La4NdRu4Pt2P2O6 in I4/mmm | ML-DFT-PBEsol | formation energy from the elements -2.2 eV atom⁻¹
Ba3MgSi2 in No. 72, (0 0 1) facet | ML-DFT-r2SCAN | surface formation energy 0.4 J m-2
Cs2MgGeS4 in No. 70 | ML-DFT-HSE06 | ε_inf 3.4
BeTe(001)–Sr5Si3 interface | ML-DFT-r2SCAN | interface energy per unit area -1.1 J m-2
RuPSe in No. 14, F_Se defect | ML-DFT-HSE06 (remark: further charges may be stable) | (0/−) thermodynamic transition level above the valence band edge 0.6 eV
interface between Zr(0001) and YVO4(110) (zircon type) | ML-r²SCAN+rVV10 with HSE06 band edges | Schottky barrier to the conduction band 0.4 eV
amorphous SiO2/HfO2 gate stack with 50% Ce–50% Sc oxide dipole layer | ML-DFT-r2SCAN (remark: a learned potential made the glass; this method failed a lab check; the HfO2 is largely crystalline) | threshold voltage shift -0.38 V
In0.25Al0.125Ga0.625As/Zn0.375Cd0.0625Mg0.5625S0.75Se0.125Te0.125 on GaAs(001) | ML-HSE06 with spin–orbit coupling (remark: this method failed a lab check) | valence band offset E_v(In0.25Al0.125Ga0.625As) − E_v(Zn0.375Cd0.0625Mg0.5625S0.75Se0.125Te0.125) 1.3 eV
terbium arsenate in No. 141 | ML-DFT-r2SCAN | B_0 144 GPa
C24H16Cu4N30 in P-1 | ML-r²SCAN+rVV10 | estimated E_g 1.3 eV
C2/m CuAl(11-2) on Pnma YCrO3(100) | ML-r²SCAN+rVV10 with HSE06 band edges (remark: this method failed a lab check) | Schottky barrier to the conduction band 1.6 eV
AlN(10-10)–PdSn3 interface | ML-r²SCAN with HSE06 band edges (remark: this method failed a lab check) | Schottky barrier to the conduction band 2.7 eV
Rb2Cd2Te2O in No. 161 | ML-r²SCAN+rVV10 | electron band mass 0.21 mₑ
SiGe(001)–TaIr3 interface | ML-r²SCAN with HSE06 band edges (remark: this method failed a lab check) | Schottky barrier to the conduction band 0.7 eV
interface between Ag(111) and Ti-terminated TiB2(0001) (aluminium diboride type) | ML-r²SCAN+rVV10 (remark: this method failed a lab check) | interface separation energy 3.4 J m-2
Ge4As2Te7(0001) on a SnF4(001) substrate | ML-r²SCAN+rVV10 with HSE06 band edges | valence band offset E_v(Ge4As2Te7) − E_v(SnF4) 5.5 eV
interface between Fe(110) and VC(001) (rock salt type) | ML-r²SCAN+rVV10 (remark: this method failed a lab check) | interface separation energy 3.6 J m-2
Sr2Ca2ScCuP6Pt14 in No. 119, neutral V_Cu defect, under copper-rich conditions | ML-DFT-r2SCAN | defect formation enthalpy ΔH_f 0.5 eV
amorphous Ge-Se-Te-La (23 at.% Se, 22 at.% Te and 10 at.% La, balance Ge) | ML-r²SCAN+rVV10 (remark: a learned potential made the glass) | mass density (ρ) 5.3 g/cm3
ZnTe/CdS on GaSb(001) | ML-HSE06 with spin–orbit coupling (remark: this method failed a lab check) | valence band offset E_v(ZnTe) − E_v(CdS) 1.2 eV
Tl3GaO3 in P213, (110) surface | ML-DFT-r2SCAN | valence band maximum below the vacuum level 5.0 eV
amorphous Ca85Y15 oxide | ML-r²SCAN+rVV10 (remark: a learned potential made the glass) | elastic modulus (E) 74 GPa
Ca2SnPd4Au8 in No. 123 | ML-DFT-r2SCAN | ω_p 4.4 eV
amorphous Hf-Sr-O (cation ratio Hf:Sr = 87:13) | ML-r²SCAN with HSE06's shift (remark: a learned potential made the glass; this method failed a lab check) | estimated E_Tauc 5.5 eV